compound	space group	case	method	remark	result
Gd-Mn-Al compound GdMn4Al8	I4/mmm	-	ML-r²SCAN	-	plasma frequency along the direction where it is highest 3.26 eV
Mn-V-Mo compound Mn6V2Mo	C2/m	-	ML-r²SCAN	-	ρ0λ along the best axis 12.6 ×10⁻¹⁶ Ω m²
B2CTh	Cmmm	-	ML-r2SCAN+rVV10	-	interconnect figure of merit ρλ 17.4 ×10⁻¹⁶ Ω m²
Ni2NbO5	P1	neutral Ni vacancy, Ni-rich	ML-r²SCAN	-	net magnetic moment change Δμ -1.87 μB
MgTe4 (magnesium telluride)	Imma	-	ML-r²SCAN	-	reflectance at 550 nm 65.9 %
La-Ga-Co-Bi compound La8GaCo2Bi5	P2_1/c	-	ML-r2SCAN+rVV10	-	small-sphere absorption in water over the 700–1350 nm range 5.43 μm²/μm³
Zn3Cu4Au	I4/mmm	-	ML-r²SCAN	-	volume per atom 13.0 A^3/atom
InSn2W2C	Fd-3m	-	ML-r²SCAN	-	average interband ε₂ between 800 and 2500 nm 38.7
LuO6SbSr2	R-3	-	ML-r2SCAN shifted to the HSE06 gap	-	Δn(λ → ∞) 0.0167
Co-Pt-Ga compound CoPt6Ga	P4/mmm	-	ML-r²SCAN	-	density ρ 18.4 g/cm³
P4Si3	P-43m	H_i defect, in the growth environment that most promotes this defect	ML-r2SCAN with HSE06 band edges	further charges may be stable	formation energy E_f of the defect with charge -1 for a Fermi level at the top of the valence band 2.73 eV
MnGa2IO8	Cmmm	-	ML-r²SCAN	-	effective hole mass along the crystallographic c axis 6.0 mₑ
O11P2S2	P2_1/m	-	ML-r²SCAN	-	DOS effective mass m*_DOS (holes) 11.2 mₑ
H5I3P2SSn	Amm2	-	ML-HSE06	-	sub-bandgap reflectance 0.190
Sc-Co-Ru-Sn compound Sc4Co2RuSn	R-3m	-	ML-r²SCAN	-	small-sphere absorption in water over the 400–700 nm range 12.6 μm²/μm³
Ga2NO5	P-1	-	ML-r²SCAN	-	ΘD from the first moment of the phonon DOS 923 K